Estimated by a model fitted to DFT

Crystal, Method, Remark, Interfacial work of separation [J m⁻²]
FeAl3Si2 (001)/Rh (100) interface, estimated r2SCAN+rVV10, -, 5.43
FeAs2 (101)/KNbO3 (100) interface, estimated r2SCAN+rVV10, -, 0.43
IrO2 (100)/NdRhO3 (100) interface, estimated r2SCAN+rVV10, this method failed a lab check: work of separation, 3.35
K (111)/Be (0001) interface, estimated r2SCAN+rVV10, -, 1.18
P-3m1 Ni2In3(01-11) on Imm2 SrSi6N8(100), estimated r2SCAN+rVV10, this method failed a lab check: work of separation, 1.65
Ta (110)/RbCaF3 (100) interface, estimated r2SCAN+rVV10, this method failed a lab check: work of separation, 0.84
Fd-3m ZnAl2O4(110) on Pm-3m CsAu(110), estimated r2SCAN+rVV10, -, 0.73
Ca4As2O (001)/cubic CdSe (110) interface, estimated r2SCAN+rVV10, -, 0.55